Approximate values: calculated results with some random noise added.

Entry for Si in Rh at 700 K: approximate r2SCAN meta-GGA free energy change per solute atom on segregation from the bulk to grain boundaries = about -0.51 eV.
For the VBO (film relative to the substrate) of the I4_1/amd YVO4(100)/Fm-3m HfO2(111) heterointerface, approximate r2SCAN+rVV10 with HSE06 band edges yields about -0.07 eV.
Our approximate r2SCAN meta-GGA estimate of the upper-bound migration barrier for 3D percolation for migration of the Sn interstitial in polar orthorhombic HfO2 (neutral charge state) is about 2.20 eV.
Checked the approximate HSE06 hybrid DFT 3D migration barrier for migration of the H interstitial in bixbyite O3Sc2 (1+ charge state) and got about 1.10 eV.
If you need the CBO (top layer relative to the bottom layer) for PbFI/In2Se3-down bilayer, approximate r2SCAN+rVV10 with HSE06 band edges gives 0.0 eV.
Within approximate r2SCAN (VASP, on a learned potential's structure, cutoff ev: 450, mesh ang: 32), the segregation energy normalized by the number of defects for Cu Σ5(310) GB (C_i at site 1, O_Cu at the expanded site, Cu vacancy at the compressed site) comes to -1.05 eV.
Modelling Tl in Pd at 400 K with approximate r2SCAN meta-GGA, one finds that the most negative segregation energy is -0.5 eV.
Evaluating the shift in the Schottky barrier for electrons for sample 4 of silicon contacted by amorphous Hf0.50Si0.50 with the Si atom at site 4 of plane 2 (adjacent to 1 Hf and 4 Si) replaced by In with approximate HSE06 + spin-orbit coupling gives about 0.32 eV.
Our approximate r2SCAN with HSE06 band edges estimate of the p-type Schottky barrier for a VPt3 contact on β-Ga2O3(001) (remark: this method failed its lab check) is 3.1 eV.
